Predictions of a model fitted to DFT for possibly hypothetical materials

When AsPSi3Tl3 (P2_1/c) is calculated with ML-r2SCAN+rVV10, the bulk modulus K is 29.7 GPa.
When GeHfSi (Imma) is calculated with ML-r2SCAN, the bulk modulus K is 125 GPa.
We ran ML-r2SCAN+D4 on KLaSTe (R3m) and found that its bulk modulus K is 33.6 GPa.
When Ag24Sb7NS32 (Cm) is calculated with ML-r2SCAN, the bulk modulus K is 43.2 GPa.
When Ta2PdPt (P41212) is calculated with ML-r2SCAN, the bulk modulus K is 248 GPa.
We ran ML-r2SCAN+rVV10 on HfIn2Te3 (C2) and found that its bulk modulus K is 22.6 GPa.
We ran ML-r2SCAN+U on Cr18NiO36Ti5 (P3) and found that its bulk modulus K is 215 GPa.
When Al3Sb3Sn5 (P-3) is calculated with ML-r2SCAN, the bulk modulus K is 46.4 GPa.